At the ML-r²SCAN level, rhombohedral PdZn3 [R-3m] shows a K_0 of 127 GPa. At the ML-r2SCAN with HSE06 band edges level, Zr5Ge3 on top of InAlAs2 (001) (remark: this method failed a lab check) shows a φ_Bn of 0.5 eV. According to ML-r²SCAN, Nb3Ga on CdS(10-10) has an interface energy of 0.1 J/m2. According to ML-r2SCAN+U, triclinic F8H3Mn2Rb [P-1] has a predicted band-gap energy of 2.3 eV. According to ML-r²SCAN, crystalline Mo3VC4 on amorphous Al2O3 with 7 O/nm² between them (remark: a learned potential made the glass; this method failed a lab check) has an effective workfunction Φ_eff of 4.9 eV. At the ML-r²SCAN level, CaFePdGe2 [I-4m2] shows a ΔE_f of -0.5 eV atom⁻¹. At the ML-r²SCAN level, a neutral vacant Ca site in rhombohedral Ca2LaNbO6 [R3] (Ca-rich) shows an energy of formation of 9.0 eV. At the ML-r²SCAN level, the (0001) surface of LiBAs [P-3m1] (from the bulk band edges) shows an ionization potential (IP) of 2.9 eV. According to ML-r²SCAN, trigonal CsCuO8Tc2 [P-3] has an electron band mass of 3 m_0. According to ML-r²SCAN, a neutral P vacancy in OP3 [C2/m] (P-rich) has an energy of formation of 1.3 eV. At the ML-HSE06 level, a vacant As site in orthorhombic As2Si [Pbam] (remark: further charges may be stable) shows a transition level ε(+/0) measured from the VBM of 0.3 eV. At the ML-r2SCAN+U and HSE06 level, BaMnF4 [I4/mcm] shows a total (electronic + ionic) dielectric constant of 10. According to ML-r²SCAN, hexagonal ordered Si0.5Sn0.5 [P6/mmm] (remark: without LO-TO splitting) has a top zone-centre optical mode of 395 cm-1. According to ML-r²SCAN, CsZnBAsPO8 [P-1] has a predicted band-gap energy of 4.9 eV. According to ML-HSE06, the (0001) surface of Ag2TiTeO6 [R3] (from the bulk band edges) has an ionization potential (IP) of 6.1 eV. According to an ML model of an optimally tuned hybrid with spin-orbit coupling, orthorhombic BeCs2Te2 [Ibam] has a predicted band-gap energy of 3.8 eV.